Machine-learning estimates, not calculations

1. Pnma TiSi(001) on Fm-3m Ni(110): ML-estimated r2SCAN+rVV10 work of separation 4.11 J/m²
2. I4/mmm Gd$_{2}$BiO$_{2}$(101) on a Pm-3m TbMg(110) substrate: ML-estimated r2SCAN+rVV10 work of separation 1.34 J/m²
3. P6/mmm LaCu2(10-11) on P63mc GaN(11-20): ML-estimated r2SCAN+rVV10 (remark: this method failed a lab check: work of separation) work of separation 1.77 J/m²
4. La(111) coating on LaScO$_{3}$(001): ML-estimated r2SCAN+rVV10 (remark: this method failed a lab check: a work of adhesion's change between two substrates) work of separation 1.45 J/m²